Estimated by a model fitted to DFT

* tetragonal Ca4As2O(001) grown on anti-K2NiF4-type Ca4Bi2O(001): ML-estimated r2SCAN+rVV10 work of separation per unit area 1.22 J/m2
* hexagonal Mg(10-11) grown on face-centered cubic Pd(111): ML-estimated r2SCAN+rVV10 work of separation per unit area 3.64 J/m2
* MAX-phase V2GaC(0001) grown on CaF2-type NiSi2(110): ML-estimated r2SCAN+rVV10 work of separation per unit area 4.39 J/m2
* I4/mmm Ca4As2O(001) on Fd-3m ZnAl2S4(100): ML-estimated r2SCAN+rVV10 work of separation per unit area 0.61 J/m2